# Properties predicted by machine learning for possibly hypothetical materials

ML-r2SCAN+rVV10 run on GaZn3AsS3 (No. 25) finished: effective mass of holes in the c direction = 1.26 m0
ML-r2SCAN meta-GGA run on BeSi2 (Pna21) finished: electron Fröhlich parameter α_e = 0.0265